Surrogate-model predictions

We ran ML-estimated r2SCAN+rVV10 on the Li (111)/V3S (110) interface and found that its work of separation per unit area is 1.71 J/m2.
When the Al (111)/Ta2B (101) interface is calculated with ML-estimated r2SCAN+rVV10, the work of separation per unit area is 3.85 J/m2.
We ran ML-estimated r2SCAN+rVV10 on Fm-3m BaF2(110) on Pm-3m Sr3BiN(110) and found that its work of separation per unit area is 0.74 J/m2.
When Pmmn Cu3Al(001) on Fm-3m Ar(111) is calculated with ML-estimated r2SCAN+rVV10 (remark: this method failed a lab check: work of separation), the work of separation per unit area is 0.19 J/m2.
We ran ML-estimated r2SCAN+rVV10 on the LaSn3 (110)/Zr3Te (110) interface and found that its work of separation per unit area is 2.96 J/m2.
We ran ML-estimated r2SCAN+rVV10 on the Ba2NF (01-12)/rhombohedral InSe (0001) interface and found that its work of separation per unit area is 0.43 J/m2.
We ran ML-estimated r2SCAN+rVV10 on the hexagonal C (0001)/Hf2Si (101) interface and found that its work of separation per unit area is 0.96 J/m2.
When Sc (0001) on zircon-structured ScPO4 (100) is calculated with ML-estimated r2SCAN+rVV10 (remark: this method failed a lab check: a work of adhesion's change between two substrates), the interface separation energy is 1.52 J/m2.
When the SnSb2Te4 (0001)/ZnTiO3 (0001) interface is calculated with ML-estimated r2SCAN+rVV10, the work of separation per unit area is 0.42 J/m2.
When F-43m ZnSe(110) on Fd-3m ZnAl2O4(100) is calculated with ML-estimated r2SCAN+rVV10, the work of separation per unit area is 1.78 J/m2.
When the cubic CdSe (111)A/Li2O (111) interface is calculated with ML-estimated r2SCAN+rVV10, the work of separation per unit area is 0.38 J/m2.
We ran ML-estimated r2SCAN+rVV10 on Fm-3m YH2(111) on R-3m Ba3P2O8(0001) (remark: this method failed a lab check: work of separation) and found that its work of separation per unit area is 0.26 J/m2.
We ran ML-estimated r2SCAN+rVV10 on Im-3m Cs(110) on R-3m GeSb2Te4(0001) (remark: this method failed a lab check: work of separation) and found that its work of separation per unit area is 0.7 J/m2.
We ran ML-estimated r2SCAN+rVV10 on P63/mcm Sc5Si3(10-10) on R-3m Ba2NF(10-14) (remark: this method failed a lab check: work of separation) and found that its work of separation per unit area is 1.45 J/m2.
We ran ML-estimated r2SCAN+rVV10 on the Ag (100)/NiB (111) interface and found that its work of separation per unit area is 2.31 J/m2.
When the GaP (110)/ZnSnP2 (100) interface is calculated with ML-estimated r2SCAN+rVV10, the work of separation per unit area is 0.85 J/m2.
We ran ML-estimated r2SCAN+rVV10 on the Ba3SnO (100)/Gd3NbO7 (010) interface (remark: this method failed a lab check: work of separation) and found that its work of separation per unit area is 1.63 J/m2.
We ran ML-estimated r2SCAN+rVV10 on the LuIr2 (111)/WC (10-10) interface and found that its work of separation per unit area is 4.21 J/m2.
When the Re (0001)/MgB2 (10-10) interface is calculated with ML-estimated r2SCAN+rVV10, the work of separation per unit area is 5.06 J/m2.
When the FeRh (100)/cubic GeTe (100) interface is calculated with ML-estimated r2SCAN+rVV10 (remark: this method failed a lab check: work of separation), the work of separation per unit area is 2.35 J/m2.
When Pnma BaH2(001) on Pm-3m KMgF3(100) is calculated with ML-estimated r2SCAN+rVV10, the work of separation per unit area is 0.79 J/m2.
When Os (0001) on Ti-terminated 312 MAX-structured Ti3AlC2 (0001) is calculated with ML-estimated r2SCAN+rVV10 (remark: this method has passed no lab check, and failed one on pairs that react), the interface separation energy is 5.66 J/m2.
We ran ML-estimated r2SCAN+rVV10 on the TaSb2 (20-1)/BaPd (010) interface and found that its work of separation per unit area is 1.31 J/m2.
We ran ML-estimated r2SCAN+rVV10 on the MgAg (100)/zinc-blende BN (100) interface (remark: this method failed a lab check: work of separation) and found that its work of separation per unit area is 2.26 J/m2.
We ran ML-estimated r2SCAN+rVV10 on the MgTe2O5 (110)/PbSe (100) interface and found that its work of separation per unit area is 0.53 J/m2.
When Fm-3m Cu(111) on Pm-3m TlCl(100) is calculated with ML-estimated r2SCAN+rVV10 (remark: this method failed a lab check: work of separation), the work of separation per unit area is 0.59 J/m2.
We ran ML-estimated r2SCAN+rVV10 on the RbSmS2 (0001)/BaWO4 (101) interface and found that its work of separation per unit area is 0.62 J/m2.
When Pnma BaCu2S2(001) on P63mc PbI2(0001) [4H polytype] is calculated with ML-estimated r2SCAN+rVV10, the work of separation per unit area is 0.36 J/m2.
We ran ML-estimated r2SCAN+rVV10 on the Pt (111)/TaGe2 (10-11) interface and found that its work of separation per unit area is 3.9 J/m2.
When the Pa (110)/TaO2 (110) interface is calculated with ML-estimated r2SCAN+rVV10, the work of separation per unit area is 3.36 J/m2.
We ran ML-estimated r2SCAN+rVV10 on the Ti2N (111)/SrAg5 (10-10) interface and found that its work of separation per unit area is 2.3 J/m2.
We ran ML-estimated r2SCAN+rVV10 on I41/amd HfSiO4(101) on Cmc21 Sr2Nb2O7(010) and found that its work of separation per unit area is 1.22 J/m2.